Estimated by a model fitted to DFT

- diamond cubic silicon (Fd-3m, #227), Ag_Si-C_Si complex: surrogate HSE06 hybrid DFT binding energy (positive if they attract) (Ag_Si(+1) + C_Si(0) → Ag_Si–C_Si(+1)) 0.72 eV
- polar orthorhombic hafnium oxide (Pca2_1, #29), Fe_Hf-Mn_i complex: ML-predicted HSE06 hybrid DFT binding energy (positive if they attract) (Fe_Hf(-2) + Mn_i(0) → Fe_Hf–Mn_i(-2)) 0.67 eV
- beta-silicon carbide, Pt_C-Be_i complex: ML-predicted HSE06 hybrid DFT binding energy (positive if they attract) (Pt_C(0) + Be_i(+2) → Pt_C–Be_i(+2)) 1.12 eV
- diamond-cubic germanium (Fd-3m, #227), Te_Ge-V_Ge complex: ML-HSE06 hybrid DFT binding energy (positive if they attract) (Te_Ge(+2) + v_Ge(-3) → Te_Ge–v_Ge(-1)) 2.42 eV